ML-r2SCAN gives GaPtWFe (F-43m) a cohesion energy of 5.3 eV atom⁻¹.
ML-r2SCAN predicts that WIr5V3Ti (P4/mmm) has an ε2 at 3 eV excluding the intraband (Drude) term of 28.